an ML model of a dielectric-dependent hybrid with spin–orbit coupling gives CaSnO3/PbSnO3 on KNb0.5Sb0.5O3(001) (remark: this method failed a lab check) an Ec(second layer) - Ec(first layer) of -0.5 eV.
an ML model of a dielectric-dependent hybrid with spin–orbit coupling gives PbZr₀.₇₅Ti₀.₂₅O₃/Ba₀.₅Pb₀.₅SnO₃ on a (001) YLuO₃ substrate (remark: this method failed a lab check) an Ec(second layer) - Ec(first layer) of -1.0 eV.
an ML model of a dielectric-dependent hybrid with spin–orbit coupling predicts that LaAl₀.₇₅Sc₀.₂₅O₃/La₀.₅Bi₀.₅ScO₃ on a (001) KTaO₃ substrate (remark: this method failed a lab check) has an Ec(second layer) - Ec(first layer) of -1.2 eV.
an ML model of a dielectric-dependent hybrid with spin–orbit coupling predicts that Ba0.5Sr0.5TiO3/LaAlO3 on NaTa0.25Sb0.75O3(001) (remark: this method failed a lab check) has an Ec(second layer) - Ec(first layer) of 1.9 eV.
an ML model of a dielectric-dependent hybrid with spin–orbit coupling predicts that PbHf₀.₇₅Ti₀.₂₅O₃/SrHfO₃ on a (001) BaTi₀.₅Ge₀.₅O₃ substrate (remark: this method failed a lab check) has an Ec(second layer) - Ec(first layer) of 1.9 eV.
an ML model of a dielectric-dependent hybrid with spin–orbit coupling gives KNbO₃/PbHfO₃ on a (001) PbHfO₃ substrate (remark: this method failed a lab check) an Ec(second layer) - Ec(first layer) of 1.2 eV.
an ML model of a dielectric-dependent hybrid with spin–orbit coupling gives NaTa₀.₅Nb₀.₅O₃/NaTa₀.₇₅Nb₀.₂₅O₃ on a (001) KTa₀.₇₅Nb₀.₂₅O₃ substrate (remark: this method failed a lab check) an Ec(second layer) - Ec(first layer) of 0.1 eV.
an ML model of a dielectric-dependent hybrid with spin–orbit coupling gives Ba₀.₅Pb₀.₅HfO₃/Ba₀.₅Pb₀.₅SnO₃ on a (001) SrTiO₃ substrate (remark: this method failed a lab check) an Ec(second layer) - Ec(first layer) of -1.2 eV.